Estimates for ideal, clean interfaces

When a cubic CsPbBr3(110)/SrBiO3(010) junction is calculated with ML-r²SCAN+rVV10, the work of separation is 0.8 J/m². We ran ML-r²SCAN+rVV10 on Mg(0001) on HfO2(110) (polar orthorhombic hafnia structure) (remark: this method failed a lab check: a work of adhesion's change between two substrates) and found that its work of separation is 1.18 J/m². We ran ML-r²SCAN+rVV10 on a RbTmO2(0001)/CaPtF6(01-12) junction and found that its work of separation is 0.92 J/m². When a K(111)/NbIr(100) junction is calculated with ML-r²SCAN+rVV10, the work of separation is 1.43 J/m². We ran ML-r²SCAN+rVV10 on C2/m CoGe(110) on P-6m2 ZrTe(10-10) and found that its work of separation is 1.22 J/m². We ran ML-r²SCAN+rVV10 on P63/mmc Ru(10-10) on I4/mmm OsAl2(001) (remark: this method failed a lab check: work of separation) and found that its work of separation is 4.36 J/m². We ran ML-r²SCAN+rVV10 on an Ag3Sn(100)/TbHg(111) junction and found that its work of separation is 1.93 J/m². When Cr(110) bonded to CaTiO3(001) is calculated with ML-r²SCAN+rVV10 (remark: this method failed a lab check: a work of adhesion's change between two substrates), the work of separation is 1.96 J/m². When a Fe(110)/LaSeF(0001) junction is calculated with ML-r²SCAN+rVV10 (remark: this method failed a lab check: work of separation), the work of separation is 0.97 J/m². We ran ML-r²SCAN+rVV10 on a Pb3O4(100)/Rb2PtCl6(100) junction and found that its work of separation is 0.21 J/m². We ran ML-r²SCAN+rVV10 on an AuSn(0001)/NiSi2(111) junction and found that its work of separation is 2.2 J/m². When a TiTc(111)/In(001) junction is calculated with ML-r²SCAN+rVV10, the work of separation is 2.93 J/m². We ran ML-r²SCAN+rVV10 on a Nb(110)/CaZnF4(001) junction (remark: this method failed a lab check: work of separation) and found that its work of separation is 1.67 J/m². We ran ML-r²SCAN+rVV10 on Ibam V6Si5(110) on I4/mcm CoSn2(110) and found that its work of separation is 2.61 J/m². When a TaNi3(010)/CuAlTe2(110) junction is calculated with ML-r²SCAN+rVV10 (remark: this method failed a lab check: work of separation), the work of separation is 2.61 J/m². We ran ML-r²SCAN+rVV10 on an AgYTe2(001)/SnTe(100) junction and found that its work of separation is 0.39 J/m². When a WSe2(0001)/Sr2TiO4(001) junction is calculated with ML-r²SCAN+rVV10, the work of separation is 0.41 J/m². We ran ML-r²SCAN+rVV10 on Ni(001) bonded to Ta2Si(101) (remark: this method has passed no lab check, and failed one on pairs that react) and found that its work of separation is 4.86 J/m². When Bi(0001) bonded to VN(001) is calculated with ML-r²SCAN+rVV10 (remark: this method has passed no lab check, and failed one on pairs that react), the work of separation is 0.73 J/m². When a RbCaF3(110)/B6As(10-11) junction is calculated with ML-r²SCAN+rVV10, the work of separation is 1.32 J/m². When a ScTaO4(010)/CuInSe2(101) junction is calculated with ML-r²SCAN+rVV10, the work of separation is 0.59 J/m². When a Ta3B2(111)/BaMoO3(100) junction is calculated with ML-r²SCAN+rVV10, the work of separation is 3.32 J/m². When Fm-3m VN(100) on Cmc21 MoP2(111) is calculated with ML-r²SCAN+rVV10, the work of separation is 1.73 J/m². When a ScSe(100)/Pd3Sn(100) junction is calculated with ML-r²SCAN+rVV10, the work of separation is 2.61 J/m².